Machine-learning estimates, not calculations

| Compound | Functional | Remark | Result |
|---|---|---|---|
| monoclinic MoO$_{2}$(10$\bar{1}$) on a GdScO$_{3}$(110) substrate | ML-estimated r2SCAN+rVV10 | this method failed a lab check: work of separation | work of interfacial separation 1.45 J m⁻² |
| P6/mmm YSi2(10-11) on P-3m1 Ge2Sb2Te5(0001) | ML-estimated r2SCAN+rVV10 | this method failed a lab check: work of separation | work of interfacial separation 0.53 J m⁻² |
| TaN-terminated tungsten carbide-type TaN(10$\bar{1}$1)/Na(110) interface | ML-estimated r2SCAN+rVV10 | this method has passed no lab check, and failed one on pairs that react | work of separation (WoS) 1.25 J m⁻² |
| SrF$_{2}$(110) on an InVO$_{4}$(001) substrate | ML-estimated r2SCAN+rVV10 | - | work of interfacial separation 1.3 J m⁻² |